# Machine-learning estimates

ML-r2SCAN gives ScAl3 (scandium trialuminide) [P6_3/mmc] an enthalpy of formation of -0.4 eV atom⁻¹.
ML-r2SCAN+U gives CaTiO3 (calcium titanium oxide) [Pm-3m] an estimated bandgap energy of 2.5 eV.
ML-r2SCAN gives a (001) slab of YNi3 [Cmme] an E_vac − EF of 3.7 eV.
ML-HSE06 predicts that Mn3TeO6 [R3] has a high-frequency dielectric constant ε∞ of 4.1.
ML-r2SCAN predicts that LaCrOS2 [Pnma] (at 300 K) has a lattice thermal conductivity without isotope scattering of 7 W/(m·K).
ML-RPBE predicts that a (001) slab of Si3Ge [Pmmn] has an Ead of H using RPBE of -0.3 eV.
ML-optB86b-vdW gives CsZr28Se30 [P-4] an enthalpy of formation of -1.4 eV atom⁻¹.
ML-HSEsol gives Cu3TaTe3S [R3m] a high-frequency dielectric constant ε∞ of 7.3.
ML-r2SCAN predicts that palladium dissolved at low concentration in Bi (elemental bismuth) [Fm-3m] has a heat of solution with respect to the pure elemental solute of 0.1 eV.
ML-HSE06 with spin–orbit coupling predicts that the In0.875Ga0.125As0.1875P0.8125/In0.125Al0.875As0.9375Sb0.0625 interface on a (001) GaAs substrate (remark: this method failed a lab check) has a conduction band offset Ec(In0.125Al0.875As0.9375Sb0.0625) − Ec(In0.875Ga0.125As0.1875P0.8125) of 0.4 eV.
ML-HSE06 with spin–orbit coupling predicts that the Al0.1875Ga0.8125Sb/In0.0625Al0.9375As0.75Sb0.25 interface on a (001) GaSb substrate (remark: this method failed a lab check) has a conduction band offset Ec(In0.0625Al0.9375As0.75Sb0.25) − Ec(Al0.1875Ga0.8125Sb) of -0.1 eV.
ML-r2SCAN with HSE06 band edges predicts that samarium at the copper position in CdCuAgGeS₄ [I4̄, No. 82] (remark: further charges may be stable; 4f levels left out) has a (+/0) thermodynamic transition level above the valence band edge of 1.4 eV.
ML-r2SCAN gives a film of largely disordered IrMg on a-HfSiO4 (remark: a learned potential made the glass) a W_sep (unrelaxed) of 2.9 J/m².
ML-r2SCAN predicts that amorphous P-Al-Sr (43 at.% Al and 10 at.% Sr, balance P) (remark: a learned potential made the glass) has an E_form of -0.7 eV atom⁻¹.
ML-r2SCAN predicts that the Cl impurity in Ta at T = 400 K has a ΔG_seg (bulk → GB) of -1.9 eV.
ML-HSE06 on a learned potential's paths predicts that Te migration by the vacancy mechanism in Al2InSi3Te3 [P-3m1] (charge: -2, path: the easiest) has a migration barrier of 1.4 eV.
ML-r2SCAN+rVV10 gives CaLa2Te4 [R-3m] an estimated bandgap energy of 1.6 eV.
ML-r2SCAN+rVV10 with HSE06 band edges gives SiB3 (110) on top of Ag2O (100) a valence band offset Ev(SiB3) − Ev(Ag2O) of 0.2 eV.
ML-r2SCAN with HSE06 band edges gives the interface between Ta3Au and Si (111), with segregated Sn (remark: this method failed a lab check) an Ec − EF at the interface of 0.4 eV.
ML-r2SCAN gives YSi4Rh2Au2Se [Amm2] an enthalpy of formation of -0.7 eV atom⁻¹.
ML-r2SCAN gives Sc6PH5 [C2/m] an estimated bandgap energy of 0.0 eV.
ML-HSE06 predicts that BaSrAl4O8 [Imm2] has an estimated bandgap energy of 6.2 eV.
ML-r2SCAN+rVV10 predicts that Nb4N5 (100)/HoTl (110) (remark: this method failed a lab check) has a work of separation W_sep of 2.3 J/m².
ML-r2SCAN with HSE06 band edges gives Al on Ca's site in Ca4Al2Ge2O11 [C2] (remark: further charges may be stable) a (0/-) thermodynamic transition level above the valence band edge of 4.3 eV.